Surrogate-model predictions

According to ML-HSE06, B at a Ga site paired with a Be atom occupying a Ga site in monoclinic Ga2O3 has a binding energy for E_F pinned at the host's own trapped hole's level of 0.25 eV.
According to ML-estimated HSE06, S on the Si sublattice and the In-on-C substitution on neighbouring sites in 4H-SiC has a binding energy (positive if they attract) (In_C(-1) + S_Si(+2) → In_C–S_Si(+1)) of 2.37 eV.
According to ML-estimated HSE06, the I_O-Mn_i complex in anatase TiO2 (I41/amd) has a pair binding energy for a Fermi level at the host's own trapped hole's level of -3 eV.
At the ML-estimated HSE06 level, a vacant As site beside a Li_B substitution in c-BAs (remark: shallow levels aren't counted) shows a -1/-2 level relative to the VBM of 1.6 eV.